Rough figures, taken from calculations and perturbed at random

crystal; symmetry; system; theory; remark; result
rutile SnO2; -; Zn-N pair (Zn_{Sn}–N_{O}); approximate HSE06; N_O–Zn_Sn(+5) may not be converged; (5+/3+) transition level above the valence band 0.09 eV
ordered Hf0.5Zr0.5O2; Pc; N-Al pair (N_{O}–Al_{Zr}), alloy in an ordered configuration; approximate HSE06; -; (+/-) transition level above the valence band 2.58 eV
rhombohedral AlLaO3; R-3c; N-Ca pair (N_{O}–Ca_{La}); approximate HSE06; -; (-/2-) double acceptor level above the valence band 2.39 eV
Ge; -; F-B pair (F_{i}–B_{Ge}); approximate HSE06; -; binding energy Eb (positive if bound) for neutral pair from neutral constituents 0.82 eV
α-Al2O3; R-3c; C on O's site next to Zr on Al's site; approximate HSE06; -; binding energy Eb (positive if bound) for C_{O} (q = -1) + Zr_{Al} (q = +1) → (C_{O}–Zr_{Al}) (q = 0) 1.2 eV
zinc-blende Si0.5Ge0.5; -; F-B pair (F_{i}–B_{Ge}), alloy in an ordered configuration; approximate HSE06; "B_Ge–F_i(0) can rearrange into a lower defect; B_Ge–F_i can rearrange into a lower defect"; (0/2-) transition level above the valence band 0.49 eV
CuAu-I ordered In0.5Ga0.5As; -; H-Si pair (H_{i}–Si_{Ga}), alloy in an ordered configuration; approximate HSE06; -; binding energy Eb (positive if bound) for neutral pair from neutral constituents 0.63 eV
C; Fd-3m; Sn-Si pair (Sn_{C}–Si_{C}); approximate HSE06; Si_C–Sn_C(-2) may not be converged; (0/2-) transition level above the valence band 5.13 eV
GaP; -; Ge hopping between interstitial positions, doubly positive; approximate r²SCAN; -; 3D migration barrier 1.09 eV
HfSiO4; I41/amd; Ti on Hf's site next to a vacancy of O; approximate HSE06; -; binding energy Eb (positive if bound) for Ti_{Hf} (q = -2) + v_{O} (q = 0) → (Ti_{Hf}–v_{O}) (q = -2) 0.68 eV
monoclinic Ga2O3; -; vacancy-Zr pair (v_{O}–Zr_{Ga}); approximate HSE06; Zr_Ga–v_O(+3) has rearranged away from the named sites; (3+/+) transition level above the valence band 2.57 eV
4H-SiC; -; O-Mg pair (O_{C}–Mg_{Si}); approximate HSE06; -; acceptor ionization energy (0/-) 2.92 eV